Estimates for ideal, clean interfaces

At the ML-r2SCAN+rVV10 level, SnO (001) on PbSe (111) shows a work of separation of 0.3 J/m^2.